Estimates, from a fitted model

# ML-estimated formation enthalpy [eV/at.]
MoRh8 is -0.11
Sm2Ge2O7 (samarium digermanate) is -2.9
CaEr2H8 is -0.63
AgF5Hg2 (C2/c, no. 15) is -1.4
Si6Br10O7 is -1.9
Ca5Pb3Pt is -0.71
PbPr2S4 is -1.8
GaRh2Ti is -0.9
Hf2V is -0.05
Co3Hf2Nd2O16Sc3 is -3.1
Fe2Se3 is -0.35
LaY12 is -0.07
GeSb (germanium antimonide) (Fm-3m, no. 225) is 0.00
LuZn5Ge3Ru2 is -0.37
HgIrO3 is -0.74
Al3Sr (Pm-3m, no. 221) is -0.26
CaCu3 is -0.10
HoTa2Ag3O8 is -2.3
CdFe2S4 is -0.60
Ba5Sb3 is -1.2
AlBiF5RbTe is -2.6
Cu11Pd4Yb4 (Pbam, no. 55) is -0.36
Ca5F3 (I4/mcm, no. 140) is -2.4
Br6Na2Ti is -1.6
Au2FGaO4 is -0.9
CaRu2O6 is -1.6
GaSb2Sc is -0.57
AsNi2 is -0.29
Al2Bi3H9Te3 is -0.02
Au2Cr is -0.08
CaNi2P3Tb is -1.1
TlCl3 is -0.8